Surrogate-model predictions

{"compound": "Bi(0001) in contact with SnO2(110)", "method": "surrogate r2SCAN+rVV10", "remark": "this method failed a lab check: a work of adhesion's change between two substrates", "work of separation [J/m²]": 0.7}